Estimates from a network trained on simulations (not calculations):

crystal	space group	system	method	remark	result
Ba9YBi2O3	Pm-3m	-	ML-r2SCAN+rVV10	-	plasma frequency 2.51 eV
SiC2N4(100)/BaAgSb(10-10) interface	-	-	ML-r2SCAN+rVV10 with HSE06 band edges	-	valence offset (film less substrate) -3.17 eV
P42/mnm TiO2(100) on I-42d MgSiAs2(001), fit 2	-	-	ML-r2SCAN+rVV10	this method failed a lab check	work of separation 1.11 J/m²
Pd2SnTe	Pmmn	-	ML-r2SCAN meta-GGA	-	plasma frequency 4.77 eV
monolayer PdS2/Co(0001) interface	-	-	ML-r2SCAN+rVV10	-	unrelaxed work of separation 2.22 J/m²
Ba3YIrO6	R-3c	(01-12) slab	ML-DFT (PBEsol)	-	ionization potential 2.10 eV
PtAs2(100)/NdSF(001) interface	-	-	ML-r2SCAN+rVV10	this method failed a lab check	work of separation 0.82 J/m²
Sc2Cu3Ni3Pd2	Pmc21	-	ML-r2SCAN meta-GGA	-	plasma frequency 3.40 eV
Ca4Al6O13(100)/BiOF(001) interface	-	-	ML-r2SCAN+rVV10	this method failed a lab check	work of separation 0.74 J/m²
a-Si0.8Zr0.2O2–4H-SiC interface	-	-	ML-r2SCAN with hybrid band edges	a learned potential made the glass; this method failed a lab check	electron barrier 2.38 eV
amorphous Al0.8B0.2O0.6N0.6 on monolayer WS2	-	-	ML-r2SCAN with hybrid band edges	a learned potential made the glass; this method failed a lab check	electron barrier 1.67 eV
Be3Tl in contact with a-HfSiO4	-	-	ML-r2SCAN meta-GGA	a learned potential made the glass	unrelaxed work of separation 1.41 J/m²